formula; symmetry; case; method; remark; acceptor ionization energy (1-/0) [eV]
ordered BeSiAs1.5P0.5; C2; oxygen replacing phosphorus (OP); ML-DFT-HSE06; further charges may be stable; 1.15
kesterite Cu2ZnSnS4; -; iron replacing tin (FeSn); ML-DFT-HSE06; further charges may be stable; 0.15
ordered CaTe0.5S0.5; I-42d; sodium replacing calcium (NaCa); ML-DFT-HSE06; further charges may be stable; 0.84
RbScF4; Cmcm; oxygen replacing fluorine (OF); ML-DD-RSH-CAM; further charges may be stable; 7.06
AgTaS3; Cc; tantalum antisite on the sulfur site (TaS); ML-DD-RSH-CAM; further charges may be stable; 1.15
AcScO3; Pnma; oxygen vacancy (VO); ML-r2SCAN with HSE06 band edges; further charges may be stable; 5.43
CaMoO4; I41/a; interstitial O; ML-DFT-HSE06; further charges may be stable; 3.12
MgS; R3m; Fe on Mg's site; ML-DFT-HSE06; further charges may be stable; 4.09